BaMgTe2 (Pnma), Li on Mg's site by ML-r2SCAN+rVV10 with HSE06 band edges (remark: further charges may be stable) -> (0/−1) charge transition level above the VBM 0.26 eV
Zn(0001) on KBr(110) (rock salt structure) by ML-r2SCAN+rVV10 (remark: this method failed a lab check) -> work of separation 0.34 J/m^2
hexagonal MgO (10-10) covered by Ni3Sn4 (001) by ML-r2SCAN+rVV10 (remark: this method failed a lab check) -> work of separation 1.16 J/m^2
magnesium orthovanadate (Cmce, No. 64) by ML-DFT-HSE06 -> electronic dielectric constant 3.47
ML BiOCl in contact with VN (100) by ML-r2SCAN+rVV10 -> unrelaxed W_sep 0.42 J/m^2
Ca2HfIrO6 (P2_1/c, No. 14) by ML-r2SCAN+U -> electron effective mass m* 3.7 mₑ
Pd (Fm-3m), dilute Fe solute by ML-DFT-r2SCAN -> solution energy relative to the elemental solute -0.81 eV
Ba3SrMgTiS7 (P2/m), at 300 K by ML-r2SCAN+rVV10 -> κ_lat without phonon-isotope scattering 1.33 W/m·K
RbGa3Te5(001) (P2/m, No. 10) by ML-DFT-r2SCAN -> IP 3.81 eV
MgTe/Cd0.4375Mg0.5625Te on InP(110) by ML-HSE06 + spin-orbit coupling (remark: this method failed a lab check) -> conduction band offset (second layer relative to the first layer) -0.33 eV
BaRaSrTeO6 (P1, No. 1) by ML-DFT-r2SCAN -> electron effective mass m* 0.47 mₑ
Sr2InGeP (P2_1/m, No. 11), Ge vacancy (V_Ge) by ML-r2SCAN+rVV10 with HSE06 band edges (remark: further charges may be stable) -> (+1/0) charge transition level above the VBM 0.37 eV
Ru2P on BAs (001) by ML-DFT-r2SCAN -> interface energy E_int 0.95 J/m^2
CoPd4Pt5 (P4/mmm, No. 123) by ML-DFT-r2SCAN -> formation energy from the elements -0.06 eV atom⁻¹
Be3In(111) (Pm-3n, No. 223) by ML-DFT-r2SCAN -> specific surface energy 0.82 J/m^2
C24H20FeN10O2 (P-1, No. 2) by ML-DFT-r2SCAN -> electronic dielectric constant 3.27
glassy S-Ga-Te-Se-Si (26 at.% Ga, 19 at.% Te, 15 at.% Se and 11 at.% Si, balance S) by ML-r2SCAN+D3 (remark: a learned potential made the glass) -> formation energy -0.48 eV atom⁻¹
Pr3PTe5Cl2 (Cc, No. 9) by ML-DFT-r2SCAN -> m_h 1.08 mₑ
In (101)/ZnTiO3 (0001) interface by ML-r2SCAN+rVV10 (remark: this method failed a lab check) -> work of separation 0.82 J/m^2
Zr6InWN11 (C2/c, No. 15) by ML-DFT-r2SCAN (remark: without LO-TO splitting) -> ω_max(Γ) 809 cm^-1
Pb2BrCl3 (P3m1) by ML-r2SCAN+D4 -> estimated energy gap 3.21 eV
InSbSe (I-4, No. 82) by ML-r2SCAN+rVV10 -> m_h 0.64 mₑ
Ba2MgO3 (C2/c), at 300 K by ML-DFT-r2SCAN -> κ_lat without phonon-isotope scattering 2.01 W/m·K
Cu(001) on LaScO3(010) (orthorhombic perovskite structure) by ML-r2SCAN+rVV10 (remark: this method failed a lab check) -> work of separation 1.37 J/m^2